Machine-learning estimates, not calculations

Formula, Symmetry, Case, Method, Remark, Result
alpha-Al2O3, R-3c, C on O's site next to Na on Al's site, ML-predicted hybrid DFT (HSE06), shallow levels aren't counted, (4+/3+) CTL above the VBM 1.84 eV
monoclinic ZrO₂, #14, calcium-silver pair (Ca_Zr–Ag_Zr), surrogate hybrid DFT (HSE06), shallow levels aren't counted, (4−/5−) CTL above the VBM 2.44 eV
2H-WS₂, -, chlorine-potassium pair (Clᵢ–K_W), surrogate hybrid DFT (HSE06), shallow levels aren't counted, (0/1−) CTL above the VBM 0.48 eV
wurtzite BeO, -, zirconium-lanthanum pair (Zr_Be–La_Be), ML-predicted hybrid DFT (HSE06), shallow levels aren't counted, (3+/2+) CTL above the VBM 5.18 eV
InGaZnO₄, #10, "silicon-rhenium pair (Si_Zn–Re_Zn), chemically ordered alloy", ML-estimated hybrid DFT (HSE06), shallow levels aren't counted, (5+/4+) CTL above the VBM 1.19 eV
cubic Sc2O3, Ia-3, S on O's site next to W on Sc's site, ML-predicted hybrid DFT (HSE06), shallow levels aren't counted, (2−/3−) CTL above the VBM 5.57 eV
Cu2O, Pn-3m, Al on Cu's site next to W on Cu's site, ML-estimated hybrid DFT (HSE06), shallow levels aren't counted, (2+/1+) CTL above the VBM 0.78 eV
bixbyite In₂O₃, #206, vanadium interstitial complexed with the sodium interstitial, ML-predicted hybrid DFT (HSE06), shallow levels aren't counted, (3+/2+) CTL above the VBM 2 eV
monoclinic HfO₂, -, niobium-fluorine pair (Nb_Hf–F_O), ML-estimated hybrid DFT (HSE06), shallow levels aren't counted, (1+/0) CTL above the VBM 4.12 eV
wurtzite AlN, -, iodine-germanium pair (I_N–Ge_Al), ML-estimated hybrid DFT (HSE06), shallow levels aren't counted, (3+/1+) CTL above the VBM 3.03 eV
zinc-blende ZnTe, -, nickel-arsenic pair (Niᵢ–As_Zn), ML-hybrid DFT (HSE06), shallow levels aren't counted, (0/1−) CTL above the VBM 1.09 eV
2H-WSe₂, -, titanium-hafnium pair (Ti_W–Hf_W), surrogate hybrid DFT (HSE06), shallow levels aren't counted, (0/1−) CTL above the VBM 0.17 eV